A fitted model's guesses

Calculations on cubic FeNi<sub>3</sub>(100) on α-BiNbO<sub>4</sub>(010) with ML-r2SCAN+rVV10 with HSE06 band edges (remark: this method failed a lab check) yield a Schottky barrier height for electrons of 1.44 eV.